Estimates for ideal, clean interfaces

[estimated r2SCAN+rVV10] Rh(100) with a ScGe2(010) overlayer: work of separation = 4.98 J/m²
[estimated r2SCAN+rVV10] P-62m TaN(10-10) on Pnma NiGe(011): work of separation = 3.19 J/m²
[estimated r2SCAN+rVV10] Pm-3m FeNi3(110) on Pm-3m Ni3Ge(110): work of separation = 5.69 J/m²
[estimated r2SCAN+rVV10] TaN(10-10) (P-6m2) with a PtTe2(0001) overlayer: work of separation = 0.57 J/m²
[estimated r2SCAN+rVV10] I41md NbAs(101) on Im-3m Na(110): work of separation = 1.55 J/m²
[estimated r2SCAN+rVV10] RuAl(110) with a ScAl3(110) overlayer: work of separation = 4.13 J/m²
[estimated r2SCAN+rVV10] TiAl3(001) with a WSi2(110) overlayer: work of separation = 4.06 J/m²
[estimated r2SCAN+rVV10] Fm-3m HfN(100) on Pm-3m Sc3InN(100): work of separation = 3.74 J/m²
[estimated r2SCAN+rVV10] ZrIr3(100) with a Cu(100) overlayer: work of separation = 4.08 J/m²
[estimated r2SCAN+rVV10] Pt3Te4(0001) with a Nb3Se4(10-10) overlayer: work of separation = 0.97 J/m²
[estimated r2SCAN+rVV10] P-3m1 Ni2In3(0001) on R-3m RbNdO2(0001) (remark: this method failed a lab check: work of separation): work of separation = 0.5 J/m²
[estimated r2SCAN+rVV10] Pm-3m PdCu3(110) on R-3m B13C2(01-12): work of separation = 3.69 J/m²